Estimates for ideal, clean interfaces

* YPd3(111) grown on Ag3Sn(100): ML-predicted r²SCAN+rVV10 work of interfacial separation 2.69 J m-2
* CoAl(110) grown on MgB2(0001): ML-predicted r²SCAN+rVV10 work of interfacial separation 4.5 J m-2